Rough figures, taken from calculations and perturbed at random

The C_O-S_O pair in α-quartz SiO2 was studied in approximate HSE06, where its binding energy of the neutral pair equals 1.02 eV.
O on the As site paired with Se on the As site in zinc-blende GaAs was studied in approximate HSE06 (remark: the host may rearrange around O_As–Se_As(0); the host may rearrange around O_As(-1)), where its defect-pair binding energy for O_As(-1) + Se_As(+1) → O_As–Se_As(0) equals 0.51 eV.
Within approximate HSE, a pair made of a vanadium substitutional on Si and a Ge substitutional on Si in 4H-SiC (P63mc) is found to have a pairing energy ((Ge_{Si}-vanadium_{Si})[0] formed from Ge_{Si}[0] + vanadium_{Si}[0], positive if bound) of 0.07 eV.
Within approximate HSE06, the V_In defect adjacent to N occupying one O site in crystalline InGaZnO4, with Ga and Zn ordered in rows (remark: N_O–v_In(+4) may not be converged; N_O(+4) may not be converged; the host may rearrange around v_In(0)) is found to have a charge-conserving binding energy for N_O(+4) + v_In(0) → N_O–v_In(+4) of 5.65 eV.
A nearest-neighbor pair of a F atom at an interstitial site and an Al_Si substitution in Si-I was studied in approximate HSE06, where its neutral complex dissociation energy equals 2.36 eV.
Within approximate HSE06, Mg substituting for Cu with N substituting for O as its nearest neighbour in cuprite Cu2O (remark: Mg_Cu–N_O(0) has rearranged away from the named sites) is found to have a charge-conserving binding energy for Mg_Cu(+1) + N_O(-1) → Mg_Cu–N_O(0) of 0.95 eV.
The nearest-neighbour pair of As at a site normally held by N and the V_N defect in wurtzite GaN was studied in approximate HSE06, where its pair binding energy at total charge +1 equals 0.27 eV.
Within approximate HSE06, Be on Al's site next to a vacancy of N in wurtzite AlN (P63mc) is found to have a complex binding energy, Be_Al(-1) + v_N(0) → Be_Al–v_N(-1) of 1.08 eV.